Surrogate-model predictions

{"formula": "α-quartz GeO2", "case": "Y_Ge-Na_Ge complex", "xc": "estimated DFT-HSE06", "binding energy (positive if they attract) (Na_Ge(-1) + Y_Ge(-1) → Na_Ge–Y_Ge(-2)) [eV]": 0.87}
{"formula": "zinc-blende InP", "case": "Ta_In-C_P complex", "xc": "ML-predicted DFT-HSE06", "binding energy (positive if they attract) (C_P(-1) + Ta_In(+1) → C_P–Ta_In(0)) [eV]": 0.47}
{"formula": "rutile SnO2", "case": "C_i-Nb_Sn complex", "xc": "ML-estimated DFT-HSE06", "binding energy (positive if they attract) (Nb_Sn(+1) + C_i(0) + e⁻ → Nb_Sn–C_i(0)) [eV]": 0.72}
{"formula": "wurtzite AlN", "sg": "P6_3mc", "case": "Na_i-V_N complex", "xc": "ML-predicted DFT-HSE06", "binding energy (positive if they attract) (v_N(-1) + Na_i(+1) → v_N–Na_i(0)) [eV]": 2.04}
{"formula": "wurtzite GaN", "sg": "P63mc", "case": "F on N's site next to Zr on Ga's site", "xc": "ML-DFT-HSE06", "binding energy (positive if they attract) (Fermi level at the valence band's top) [eV]": -1.03}
{"formula": "2H-MoS2", "sg": "P63/mmc", "case": "I on S's site next to Mg on Mo's site", "xc": "estimated DFT-HSE06", "binding energy (positive if they attract) (Fermi level at the valence band's top) [eV]": 0.73}
{"formula": "β-Si3N4", "sg": "P63/m", "case": "interstitial K next to interstitial K", "xc": "estimated DFT-HSE06", "binding energy (positive if they attract) (between neutral defects) [eV]": 2.66}
{"formula": "Si2N2O", "sg": "Cmc21", "case": "F on O's site next to Ga on O's site", "xc": "ML-predicted DFT-HSE06", "binding energy (positive if they attract) (F_O(+1) + Ga_O(-1) → F_O–Ga_O(0)) [eV]": 1.25}
{"formula": "c-BN", "case": "complex formed by a vanadium interstitial and La incorporated on the B sublattice", "xc": "ML-estimated DFT-HSE06", "binding energy (positive if they attract) (La_B(0) + vanadium_i(+3) → La_B–vanadium_i(+3)) [eV]": 1.01}
{"formula": "4H-SiC", "case": "H_i-Sc_Si complex", "xc": "surrogate DFT-HSE06", "binding energy (positive if they attract) (Sc_Si(-1) + H_i(+1) → Sc_Si–H_i(0)) [eV]": 1.69}
{"formula": "cubic boron monoarsenide", "case": "complex of substitutional Br on the As site and substitutional Ti on the B site", "xc": "ML-DFT-HSE06", "binding energy (positive if they attract) (Br_As(0) + Ti_B(0) + e⁻ → Br_As–Ti_B(-1)) [eV]": 0.94}
{"formula": "cubic Y2O3", "sg": "Ia-3", "case": "Li_i-Sn_Y complex", "xc": "surrogate DFT-HSE06", "binding energy (positive if they attract) (Fermi level at mid-gap) [eV]": 0.01}
{"formula": "antiferrodistortive SrTiO3", "case": "Li_Ti-C_O complex", "xc": "surrogate DFT-HSE06", "binding energy (positive if they attract) (Fermi level at mid-gap) [eV]": 2.14}
{"formula": "α-quartz SiO2", "sg": "P3_221", "case": "N_O-Ag_Si complex", "xc": "ML-predicted DFT-HSE06", "binding energy (positive if they attract) (Ag_Si(+1) + N_O(+1) → Ag_Si–N_O(+2)) [eV]": 3.96}
{"formula": "zinc-blende GaAs", "case": "La_Ga-Fe_Ga complex", "xc": "ML-DFT-HSE06", "binding energy (positive if they attract) (Fe_Ga(0) + La_Ga(0) + h⁺ → Fe_Ga–La_Ga(+1)) [eV]": 0.15}
{"formula": "ordered Hf0.5Zr0.5O2", "sg": "Pc", "case": "V_O-Ge_Hf complex, an ordered alloy", "xc": "surrogate DFT-HSE06", "binding energy (positive if they attract) (Ge_Hf(-2) + v_O(0) → Ge_Hf–v_O(-2)) [eV]": 1.22}